| crystal | theory | remark | result |
|---|---|---|---|
| MgSb₂O₆(101)/TlF₃(010) | ML-r2SCAN+rVV10 with HSE06 band edges | - | valence-band offset (MgSb₂O₆ minus TlF₃) 1.7 eV |
| CaO(100)/SrSiO₃(100), lattice match 2 | ML-r2SCAN+rVV10 with HSE06 band edges | - | valence-band offset (CaO minus SrSiO₃) 1.7 eV |
| R-3c Fe2O3(10-11) on Fm-3m PbTe(100) | ML-r2SCAN+rVV10 with HSE06 band edges | - | valence-band offset (Fe₂O₃ minus PbTe) -2.1 eV |
| RuSb₂(010)/Nb₂O₅(111) | ML-r2SCAN+rVV10 with HSE06 band edges | - | valence-band offset (RuSb₂ minus Nb₂O₅) 2.9 eV |
| La₃TaO₇(100)/GaBO₃(101̄4) | ML-r2SCAN+rVV10 with HSE06 band edges | - | valence-band offset (La₃TaO₇ minus GaBO₃) 3.7 eV |
| R-3m KLaO2(0001) on F-43m AlP(111)A | ML-r2SCAN+rVV10 with HSE06 band edges | - | valence-band offset (KLaO₂ minus AlP) 1.3 eV |
| CaB₂O₄(001)/ZnRh₂O₄(100) | ML-r2SCAN+rVV10 with HSE06 band edges | - | valence-band offset (CaB₂O₄ minus ZnRh₂O₄) -1.4 eV |
| R-3m SmSI(0001) on Pmn21 Cu2ZnSiS4(010) | ML-r2SCAN+rVV10 with HSE06 band edges | 4f levels left out | valence-band offset (SmSI minus Cu₂ZnSiS₄) -0.9 eV |
| P-31m PbSb2O6(11-20) on Cmcm KCuO2(010) | ML-r2SCAN+rVV10 with HSE06 band edges | - | valence-band offset (PbSb₂O₆ minus KCuO₂) -0.9 eV |
| HfSiO₄(101)/SrTiO₃(110) | ML-r2SCAN+rVV10 with HSE06 band edges | - | valence-band offset (HfSiO₄ minus SrTiO₃) -0.5 eV |
| Pbca HfO2(010) on R-3m La2GeI2(0001) | ML-r2SCAN+rVV10 with HSE06 band edges | - | valence-band offset (HfO₂ minus La₂GeI₂) -3.3 eV |
| CaH₂(011)/Cu₂ZnSnS₄(100) | ML-r2SCAN+rVV10 with HSE06 band edges | - | valence-band offset (CaH₂ minus Cu₂ZnSnS₄) -1.0 eV |
| Ca₃SiO(110)/Y₂SiO₅(201̄) | ML-r2SCAN+rVV10 with HSE06 band edges | - | valence-band offset (Ca₃SiO minus Y₂SiO₅) 5.4 eV |
| K₂SO₄(001)/SrGeTeO₆(112̄0), lattice match 2 | ML-r2SCAN+rVV10 with HSE06 band edges | - | valence-band offset (K₂SO₄ minus SrGeTeO₆) 0.5 eV |
| Ia-3 Dy2O3(110) on P-3m1 La2O3(0001) | ML-r2SCAN+rVV10 with HSE06 band edges | 4f levels left out | valence-band offset (Dy₂O₃ minus La₂O₃) -0.2 eV |
| BiOCl(001)/Rb₂HgO₂(101) | ML-r2SCAN+rVV10 with HSE06 band edges | - | valence-band offset (BiOCl minus Rb₂HgO₂) -3.0 eV |
| La₃TaO₇(001)/Bi₂OS₂(001), lattice match 2 | ML-r2SCAN+rVV10 with HSE06 band edges | - | valence-band offset (La₃TaO₇ minus Bi₂OS₂) -1.4 eV |
| LiAlSi(110)/LiCl(100) | ML-r2SCAN+rVV10 with HSE06 band edges | - | valence-band offset (LiAlSi minus LiCl) 4.4 eV |
| Ca₃PN(110)/ZnPtF₆(011̄2) | ML-r2SCAN+rVV10 with HSE06 band edges | - | valence-band offset (Ca₃PN minus ZnPtF₆) 3.3 eV |
| P63/mmc YSF(10-10) on F-43m YPtSb(100) | ML-r2SCAN+rVV10 with HSE06 band edges | - | valence-band offset (YSF minus YPtSb) -3.2 eV |
| GaP(100)/OsP₂(101) | ML-r2SCAN+rVV10 with HSE06 band edges | - | valence-band offset (GaP minus OsP₂) -0.3 eV |
| BiO₂(100)/Ba₂MgWO₆(100) | ML-r2SCAN+rVV10 with HSE06 band edges | - | valence-band offset (BiO₂ minus Ba₂MgWO₆) 0.1 eV |
| P212121 Ag2GeO3(010) on I41/amd TaBO4(110) | ML-r2SCAN+rVV10 with HSE06 band edges | - | valence-band offset (Ag₂GeO₃ minus TaBO₄) 1.8 eV |
| YF₃(010)/BaO(100) | ML-r2SCAN+rVV10 with HSE06 band edges | - | valence-band offset (YF₃ minus BaO) -5.9 eV |
| SrBi₂Ta₂O₉(100)/AlNbO₄(201̄) | ML-r2SCAN+rVV10 with HSE06 band edges | - | valence-band offset (SrBi₂Ta₂O₉ minus AlNbO₄) -0.7 eV |
| R-3c AlF3(01-12) on Fm-3m MgO(100) | ML-r2SCAN+rVV10 with HSE06 band edges | - | valence-band offset (AlF₃ minus MgO) -6.1 eV |
| I4mm Pb2ZrTiO6(110) [perovskite (100)] on C2/m Gd3BiO3(100) | ML-r2SCAN+rVV10 with HSE06 band edges | 4f levels left out | valence-band offset (Pb₂ZrTiO₆ minus Gd₃BiO₃) -3.8 eV |
| LiZnP(110)/RbHoS₂(0001) | ML-r2SCAN+rVV10 with HSE06 band edges | 4f levels left out | valence-band offset (LiZnP minus RbHoS₂) -0.8 eV |
| P63/mmc MoSe2(0001) on P-3m1 TiS2(0001) | ML-r2SCAN+rVV10 with HSE06 band edges | - | valence-band offset (MoSe₂ minus TiS₂) 0.2 eV |
| ZnTe(110)/SrTiO₃(100), lattice match 2 | ML-r2SCAN+rVV10 with HSE06 band edges | - | valence-band offset (ZnTe minus SrTiO₃) 2.3 eV |
| MgGeO₃(111̄)/InAs(110) | ML-r2SCAN+rVV10 with HSE06 band edges | - | valence-band offset (MgGeO₃ minus InAs) -3.0 eV |
| R-3m AgScO2(01-12) on Pm-3m BaSiO3(100) | ML-r2SCAN+rVV10 with HSE06 band edges | - | valence-band offset (AgScO₂ minus BaSiO₃) 1.0 eV |